W4BSn in #124 | ML-r2SCAN meta-GGA | E_form (SOC): 0.15 eV per atom
barium thiosilicate in #11, (010) face | ML-r2SCAN+rVV10 | predicted Eg(surface): 3.36 eV